Machine-learning estimates, not calculations

{"formula": "Sr2Nb2O7(010)/SrHfO3(001) junction", "xc": "surrogate r2SCAN+rVV10", "ideal work of separation [J m-2]": 1.2}
{"formula": "Sn(101)/BaTiSi3O9(0001) junction", "xc": "surrogate r2SCAN+rVV10", "remark": "this method failed a lab check: work of separation", "ideal work of separation [J m-2]": 1}
{"formula": "Bi2Al4O9(010)/perovskite CaSnO3(001) junction", "xc": "surrogate r2SCAN+rVV10", "ideal work of separation [J m-2]": 0.6}
{"formula": "I41/amd Zr9S2(001) on R-3m BaNiF6(10-10)", "xc": "surrogate r2SCAN+rVV10", "remark": "this method failed a lab check: work of separation", "ideal work of separation [J m-2]": 5.9}
{"formula": "R-3m Bi(0001) on Fm-3m Co2MnGe(110)", "xc": "surrogate r2SCAN+rVV10", "ideal work of separation [J m-2]": 1.3}
{"formula": "Fd-3m YRh2(100) on P6/mmm LaCu2(10-11)", "xc": "surrogate r2SCAN+rVV10", "ideal work of separation [J m-2]": 2.9}
{"formula": "Hf2S(0001)/Ti2N(111) junction", "xc": "surrogate r2SCAN+rVV10", "ideal work of separation [J m-2]": 3.9}
{"formula": "Pm-3m VTc(110) on Pm-3m MgAg(100)", "xc": "surrogate r2SCAN+rVV10", "ideal work of separation [J m-2]": 2.7}
{"formula": "V2AlC(0001)/AlP(111)A junction", "xc": "surrogate r2SCAN+rVV10", "remark": "this method failed a lab check: work of separation", "ideal work of separation [J m-2]": 3.2}
{"formula": "Nb5Se4(100)/ZrTe2(0001) junction", "xc": "surrogate r2SCAN+rVV10", "ideal work of separation [J m-2]": 0.2}
{"formula": "BaAg5(0001)/SrTl(110) junction", "xc": "surrogate r2SCAN+rVV10", "ideal work of separation [J m-2]": 1.6}
{"formula": "Pm-3m FeRh(110) on P21212 Pd7Se4(010)", "xc": "surrogate r2SCAN+rVV10", "ideal work of separation [J m-2]": 2.9}
{"formula": "Pnma Cr3C(011) on R-3c CaCO3(10-14)", "xc": "surrogate r2SCAN+rVV10", "remark": "this method failed a lab check: work of separation", "ideal work of separation [J m-2]": 1.6}
{"formula": "Pt3Sn(111) on LaOBr(001) (matlockite structure)", "xc": "surrogate r2SCAN+rVV10", "remark": "this method failed a lab check: a work of adhesion's change between two substrates", "ideal work of separation [J m-2]": 0.4}
{"formula": "α-W(111)/Cu3Al(100) junction", "xc": "surrogate r2SCAN+rVV10", "ideal work of separation [J m-2]": 3.8}
{"formula": "TaGe2(10-10)/NdCd(100) junction", "xc": "surrogate r2SCAN+rVV10", "ideal work of separation [J m-2]": 3}
{"formula": "W2B(211)/Ni(110) junction", "xc": "surrogate r2SCAN+rVV10", "ideal work of separation [J m-2]": 4.8}
{"formula": "Ta2Si(101)/TaON(100) junction", "xc": "surrogate r2SCAN+rVV10", "remark": "this method failed a lab check: work of separation", "ideal work of separation [J m-2]": 2.5}
{"formula": "VB(010)/TiAl(001) junction", "xc": "surrogate r2SCAN+rVV10", "ideal work of separation [J m-2]": 5.5}
{"formula": "Fm-3m SrO(100) on Pnma BaCO3(101)", "xc": "surrogate r2SCAN+rVV10", "ideal work of separation [J m-2]": 0.5}
{"formula": "TiH2(101)/wurtzite CuI(10-10) junction", "xc": "surrogate r2SCAN+rVV10", "remark": "this method failed a lab check: work of separation", "ideal work of separation [J m-2]": 0.6}
{"formula": "NbGe2(0001)/Sn(101) junction", "xc": "surrogate r2SCAN+rVV10", "ideal work of separation [J m-2]": 1.8}
{"formula": "I-42d AgGaS2(101) on Pmn21 Ag3PS4(010)", "xc": "surrogate r2SCAN+rVV10", "ideal work of separation [J m-2]": 0.4}
{"formula": "Mo5Ge3(101)/BiAlO3(11-20) junction", "xc": "surrogate r2SCAN+rVV10", "remark": "this method failed a lab check: work of separation", "ideal work of separation [J m-2]": 2.6}
{"formula": "Hf2N2S(0001)/Pd3P2S8(0001) junction", "xc": "surrogate r2SCAN+rVV10", "ideal work of separation [J m-2]": 0.2}
{"formula": "V2AlC(0001)/ThIr5(10-10) junction", "xc": "surrogate r2SCAN+rVV10", "ideal work of separation [J m-2]": 5.5}
{"formula": "In(101)/Ge4As2Te7(0001) junction", "xc": "surrogate r2SCAN+rVV10", "remark": "this method failed a lab check: work of separation", "ideal work of separation [J m-2]": 0.5}
{"formula": "I-43d Bi4Si3O12(110) on R-3 ZnTiO3(10-14)", "xc": "surrogate r2SCAN+rVV10", "ideal work of separation [J m-2]": 0.9}
{"formula": "ZrMo2(110)/NdAlO3(10-14) junction", "xc": "surrogate r2SCAN+rVV10", "remark": "this method failed a lab check: work of separation", "ideal work of separation [J m-2]": 2.6}
{"formula": "Pnma Ru2Si(001) on Pm-3n Cr3Si(100)", "xc": "surrogate r2SCAN+rVV10", "ideal work of separation [J m-2]": 4.4}
{"formula": "Ta(110)/MgAg(110) junction", "xc": "surrogate r2SCAN+rVV10", "ideal work of separation [J m-2]": 3.3}
{"formula": "CoAl(100)/AgScSe2(0001) junction", "xc": "surrogate r2SCAN+rVV10", "remark": "this method failed a lab check: work of separation", "ideal work of separation [J m-2]": 2.1}